Properties predicted by machine learning for materials that may not exist (not simulated directly).

Crystal	Space group	Theory	e⁻ polaron eff. mass [m0]
HgCdSi2P4	I-4	ML-r²SCAN	0.294
AsPSe3	Ima2	ML-r2SCAN+rVV10 and r2SCAN	0.84
Y2AlNbO7	Imma	ML-r²SCAN	3.79
Ni5Au2O8	P-3m1	ML-r²SCAN	0.91
CuIn3Sb2Te2	Cmm2	ML-r2SCAN+rVV10 and r2SCAN	0.0404
NbVO4F2	P-31c	ML-r²SCAN	2.43
Rb2ZnTe2	Immm	ML-r2SCAN+rVV10 and r2SCAN	0.47
Sr16Pd3PtO24	P21/m	ML-r²SCAN	7.1
AgBi2O3Cl	P21/m	ML-r2SCAN+rVV10 and r2SCAN	0.91
Mg2CdSe3	Cc	ML-r²SCAN	0.214
Ni2DyVO6	Cmc21	ML-r²SCAN	13.4
Ca2CdAsP	Cmc21	ML-r²SCAN	0.308
MgCr2Se4	Fd-3m	ML-r²SCAN	0.56
Sr2MgZrS5	Cmc21	ML-r²SCAN	1.55
monazite-(Nd) (neodymium orthophosphate)	-	ML-r²SCAN	3.63
La2ZnO4	C2/m	ML-r2SCAN+rVV10 and r2SCAN	1.01